Se₂Mn₃Ni (P6₃/mmc, #194) by ML-r²SCAN -> bulk modulus B 62 GPa
gadolinium scandium oxide (R3c, #161) by ML-HSE -> ε∞ 4.08
PbY₂S₄ (Cmcm, #63) by ML-r²SCAN -> r2SCAN-BTE orientationally averaged lattice thermal conductivity at 300 K in the isotopically pure limit 1.18 W/mK
amorphous SiO₂-GeO₂-B₂O₃ (molar ratio 76.4:18.8:4.7) by ML-r2SCAN with HSE06's shift (remark: a learned potential made the glass; this method failed a lab check) -> predicted optical band gap (Tauc) 6.33 eV
Hf₇ZrCr₁₆Sn₈S₄₈ (Pmc2₁, #26) by ML-r²SCAN -> heat of formation -1.12 eV/atom
Hf₂Ni/AlGaN₂(0001) stack by ML-r2SCAN with HSE06 band edges (remark: this method failed a lab check) -> electron injection barrier 0.89 eV
Si₅P₃H (R3m, #160) by ML-HSE -> ε∞ 8.3
(112̄0)-oriented Pt₃Ag₂Au₃B surface (P6̄2m, #189) by ML-r²SCAN -> E_surf 1.20 J m-2
Ba4MnNbO8 (Cmmm) by ML-r2SCAN+U -> mh 1.46 m₀
LiMoO₂(TaO₄) (P3̄, #147) by ML-r²SCAN -> static relative permittivity 26.5
R-3m RbLuO2(10-11) on P63/mmc Hf2S(0001) by ML-r2SCAN+rVV10 (remark: this method failed a lab check) -> work of separation 1.55 J m-2
Th₃HfO₈ (P2₁/c, #14) by ML-HSE -> ε∞ 4.26